Estimates only: a machine-learned model predicted what each named method would give, and no value below is a calculation or measurement. Some random noise has been added.

In the case of a single vanadium interstitial at the plane of contact between Pt and Si(111) (remark: an idealized interface), the segregation energy per atom (most stable interface position minus a position inside the semiconductor) from ML-predicted r2SCAN is -2.3 eV.
Based on ML-predicted HSE06, the defect binding energy (pair and separate parts all uncharged, positive means bound) for the Al interstitial and one Sc atom in place of a host Ge atom in adjacent positions in the SiGe lattice is estimated at 3.65 eV.
Note that the ML-predicted r2SCAN interfacial dopant segregation energy for the Zr2Si (relaxed from COD 2310931)/Ge(001) heterointerface hosting interstitial Cu (remark: an idealized interface) is -1.9 eV.
Note on an interstitial O atom at the interface of TaAl3 on Ge(110) (remark: an idealized interface): interfacial segregation energy (energy at the preferred interface site, taking the semiconductor interior as zero) with ML-predicted r2SCAN is -3.82 eV.
Next is an overlayer of La(001) on B-ended aluminium diboride-type TiB2(0001) with 5.3 atoms/nm² of Ti at the buried interface (remark: not checked against measurements), where ML-predicted r2SCAN puts the impurity-modified work of separation at about 3.30 J/m2.
The value we adopt for the ML-predicted HSE06 defect-pair binding energy of a complex of substitutional C on the Ca site and an extra Ti atom between lattice sites at nearest-neighbour separation in fluorite CaF2 (remark: all defects neutral) is 4.39 eV.
ML-predicted r2SCAN puts the segregation energy (energy change on moving the dopant from inside the semiconductor to its most stable interface site) for the Pd_i defect at the Si(111) face beneath a layer of Pt (remark: an idealized interface) at -2.5 eV.
In the case of the Pd(111)/rock salt-type TiN(110) junction incorporating 4.5 atoms of Cl per square nanometre (remark: not checked against measurements), the relaxed work of separation (cost per unit area of detaching the film, with the impurity on the more favourable face) from ML-predicted r2SCAN is 0.27 J/m2.
Density functional theory with ML-predicted HSE06 puts the binding energy (drop in energy from two distant neutral defects to one neutral pair) for a single vanadium atom replacing Si immediately neighbouring Al occupying one Si site in Si at 0.7 eV.
The ML-predicted r2SCAN bulk-to-interface transfer energy (dopant energy at the best interface site minus that in the semiconductor) for the Ni_i defect at the Si(001) face beneath a layer of Er5Si3 (remark: an idealized interface) is -1.39 eV.
For C at an interstitial site where Pd2Si meets SiGe(110) (remark: an idealized interface), ML-predicted r2SCAN gives the best-site segregation energy as about -2.5 eV.
Evaluating the bulk-to-interface transfer energy (dopant energy at the best interface site minus that in the semiconductor) for the Ta interstitial at the Li (bcc)/SiGe(110) interface (remark: an idealized interface) with ML-predicted r2SCAN gives -0.7 eV.
Entry for an interstitial Cr atom next to interstitial Mn in Ge: ML-predicted HSE06 defect binding energy (pair and separate parts all uncharged, positive means bound) = 2.2 eV.
In the ML-predicted r2SCAN description of one Cu atom in an interstitial position at the interface of Gd3Si5 (AlB2 type with ordered vacancies) on SiGe(001) (remark: an idealized interface), the segregation energy (final minus initial energy as the dopant leaves the semiconductor interior for the best interface site) is -2.1 eV.
Within the ML-predicted HSE06 approximation, the pair binding energy (neutral charge states, negative if unbound) for rock-salt MgO containing a single Li atom replacing Mg and the Bi_O substitutional defect as nearest neighbours takes the value 1.04 eV.
